Predictions of a model fitted to DFT for materials that may not exist (not first-principles results):

interface of LaxY1−xScO3 (x = 0.5) with LaYO3 grown on BaSnO3(001) by an ML model of a dielectric-dependent hybrid+SOC (remark: this method failed a lab check) -> valence band offset of the first layer with respect to the second layer 0.09 eV
PbHfO3/CaSnO3 on PrScO3(001) by an ML model of a dielectric-dependent hybrid+SOC (remark: this method failed a lab check) -> valence band offset of the first layer with respect to the second layer 1.50 eV
interface of SrZrxTi1−xO3 (x = 0.5) with LaScO3 grown on YScO3(001) by an ML model of a dielectric-dependent hybrid+SOC (remark: this method failed a lab check) -> valence band offset of the first layer with respect to the second layer -0.21 eV
interface of CaZrxTi1−xO3 (x = 0.25) with SrHfO3 grown on SrTiO3(001) by an ML model of a dielectric-dependent hybrid+SOC (remark: this method failed a lab check) -> valence band offset of the first layer with respect to the second layer 0.37 eV
interface of β-(AlxGa1−x)2O3 (x = 0.125) with β-Al1.25In0.25Ga0.5O3 grown on β-Al0.5Ga1.5O3(001) by an ML model of a dielectric-dependent hybrid+SOC (remark: this method failed a lab check) -> valence band offset of the first layer with respect to the second layer 0.19 eV
interface of KNbO3 with LaLuO3 grown on LaInO3(001) by an ML model of a dielectric-dependent hybrid+SOC (remark: this method failed a lab check) -> valence band offset of the first layer with respect to the second layer -0.01 eV
interface of CaHfO3 with NaTaO3 grown on Ba0.5Sr0.5HfO3(001) by an ML model of a dielectric-dependent hybrid+SOC (remark: this method failed a lab check) -> valence band offset of the first layer with respect to the second layer -0.47 eV
YIn0.75Lu0.25O3/PbTiO3 on SrTiO3(001) by an ML model of a dielectric-dependent hybrid+SOC (remark: this method failed a lab check) -> valence band offset of the first layer with respect to the second layer -0.85 eV